ML-HSE06+SOC gives In0.25Ga0.75Sb/In0.5Ga0.5As0.875Sb0.125 on In0.375Al0.625As(001) (remark: this method failed a lab check) a hole barrier from the first layer into the second of 0.80 eV.
ML-HSE06+SOC gives GaAs0.6875Sb0.3125/In0.1875Al0.8125As0.75Sb0.25 on In0.375Ga0.625As(001) (remark: this method failed a lab check) a hole barrier from the first layer into the second of 0.41 eV.
ML-HSE06+SOC gives the interface of Cd0.4375Mg0.5625S0.4375Te0.5625 with InP on Zn0.6875Cd0.3125Se(110) (remark: this method failed a lab check) a hole barrier from the first layer into the second of -0.09 eV.
ML-HSE06+SOC gives the interface of InxGa1−xAs (x = 0.8125) with In0.5Al0.4375Ga0.0625As0.875Sb0.125 on Ge(110) (remark: this method failed a lab check) a hole barrier from the first layer into the second of 0.12 eV.
ML-HSE06+SOC gives the interface of MgS1−xSex (x = 0.125) with Si on Si0.25Ge0.75(001) (remark: this method failed a lab check) a hole barrier from the first layer into the second of -2.06 eV.
ML-HSE06+SOC predicts that the interface of Ge1−xSnx (x = 0.125) with Si1−xGex (x = 0.5) on Si0.625Ge0.375(001) (remark: this method failed a lab check) has a hole barrier from the first layer into the second of 0.80 eV.
ML-HSE06+SOC gives the interface of Ge with Si1−xGex (x = 0.34375) on Si(001) (remark: this method failed a lab check) a hole barrier from the first layer into the second of 0.70 eV.
ML-HSE06+SOC predicts that the interface of HgxCd1−xSe (x = 0.125) with In0.3125Al0.1875Ga0.5As0.75Sb0.25 on InAs0.9375Sb0.0625(001) (remark: this method failed a lab check) has a hole barrier from the first layer into the second of -0.96 eV.
ML-HSE06+SOC predicts that the interface of In0.4375Al0.5625As0.25P0.75 with In0.5Al0.4375Ga0.0625P on GaAs0.5P0.5(110) (remark: this method failed a lab check) has a hole barrier from the first layer into the second of 0.12 eV.
ML-HSE06+SOC predicts that the interface of Si1−xGex (x = 0.90625) with ZnS0.5Se0.3125Te0.1875 on Si0.25Ge0.75(001) (remark: this method failed a lab check) has a hole barrier from the first layer into the second of 1.31 eV.
ML-HSE06+SOC gives the interface of Al0.4375Ga0.5625As0.4375P0.5625 with Al0.75Ga0.25As0.0625P0.9375 on AlAs0.625P0.375(110) (remark: this method failed a lab check) a hole barrier from the first layer into the second of 0.33 eV.
ML-HSE06+SOC predicts that the interface of In0.1875Al0.25Ga0.5625As0.375P0.625 with In0.5Al0.3125Ga0.1875P on GaAs(001) (remark: this method failed a lab check) has a hole barrier from the first layer into the second of 0.27 eV.